Properties predicted by machine learning (not calculations)

amorphous Zn90Fe10 oxide | ML-r2SCAN+rVV10 (remark: a learned potential made the glass) | density: 5.5 g/cm³
monolayer tin monosulfide in contact with ruthenium dioxide (110) | ML-r2SCAN+rVV10 | unrelaxed work of separation: 1.9 J/m²